Ge3Pd2RuO11 (C2/c) was studied in ML-r2SCAN, where its cohesive energy equals 4.55 eV/atom.
Within ML-r2SCAN, Ir4AgGaMg3O13 (Imma) is found to have a cohesive energy of 4.92 eV/atom.
GaK3O3 (P21/c) was studied in ML-r2SCAN, where its cohesive energy equals 3.74 eV/atom.
Al5As3O3 (Pmm2) was studied in ML-r2SCAN, where its cohesive energy equals 4.85 eV/atom.
Within ML-r2SCAN, Nd3NS3 (Pnma) is found to have a cohesive energy of 5.88 eV/atom.
Within ML-r2SCAN+rVV10, C11H13ClN2O2La2 (P-1) is found to have a cohesive energy of 5.12 eV/atom.
Pd12U2As7 (P-6) was studied in ML-r2SCAN, where its cohesive energy equals 4.32 eV/atom.
Within ML-r2SCAN, TiGeAs (P21/c) is found to have a cohesive energy of 4.34 eV/atom.
Within ML-r2SCAN, Ag2Be3Sc3Si (P-62m) is found to have a cohesive energy of 4.00 eV/atom.
AgAcTeO (R-3m) was studied in ML-r2SCAN+rVV10, where its cohesive energy equals 5.19 eV/atom.
PdMg16La2 (R3m) was studied in ML-r2SCAN, where its cohesive energy equals 2.19 eV/atom.
Pt2FeZn9 (C2/m) was studied in ML-r2SCAN, where its cohesive energy equals 2.60 eV/atom.
Within ML-r2SCAN, Sr8Pt2PbS10 (I4/mmm) is found to have a cohesive energy of 4.66 eV/atom.
Within ML-r2SCAN, Mo7GaIn4Y4 (Pm-3) is found to have a cohesive energy of 4.45 eV/atom.
SiSnO2 (Pna21) was studied in ML-r2SCAN+rVV10, where its cohesive energy equals 5.59 eV/atom.
Ca5Mg5Zn4Ga6Pt20 (R-3m) was studied in ML-r2SCAN, where its cohesive energy equals 4.74 eV/atom.
Within ML-r2SCAN, Rh2Sr2As (C2/c) is found to have a cohesive energy of 4.18 eV/atom.
Within ML-r2SCAN, InU3Ba4S12 (R-3) is found to have a cohesive energy of 5.05 eV/atom.
AlSi12Ni (Amm2) was studied in ML-r2SCAN, where its cohesive energy equals 4.54 eV/atom.
Mo4BaN6 (Pmm2) was studied in ML-r2SCAN+rVV10, where its cohesive energy equals 5.68 eV/atom.
Within ML-r2SCAN, Cu5Ir3 (P63/mmc) is found to have a cohesive energy of 5.02 eV/atom.
Within ML-r2SCAN, ZnNa2Ge2S6 (Cc) is found to have a cohesive energy of 3.47 eV/atom.
Within ML-r2SCAN, PdY6B5 (P1) is found to have a cohesive energy of 5.48 eV/atom.
Ga2Cu3Rb (Pnma) was studied in ML-r2SCAN, where its cohesive energy equals 3.10 eV/atom.
RaSr3S4 (P-1) was studied in ML-r2SCAN, where its cohesive energy equals 4.74 eV/atom.
NbSn2O6 (C2) was studied in ML-r2SCAN+rVV10, where its cohesive energy equals 5.67 eV/atom.
Within ML-r2SCAN, GaAl4Cu5 (P4/mmm) is found to have a cohesive energy of 3.79 eV/atom.
Within ML-r2SCAN, ZrCu6Au (Amm2) is found to have a cohesive energy of 4.19 eV/atom.
Within ML-r2SCAN, Nb2Hf4Y3Ca3N12 (P-43m) is found to have a cohesive energy of 6.50 eV/atom.
La6Mg6Ni (I4/mmm) was studied in ML-r2SCAN, where its cohesive energy equals 3.04 eV/atom.
NpAc3Rb3O8 (R-3m) was studied in ML-r2SCAN+rVV10, where its cohesive energy equals 5.73 eV/atom.
Within ML-r2SCAN, Sn2Pt2Ba (P4/nmm) is found to have a cohesive energy of 4.83 eV/atom.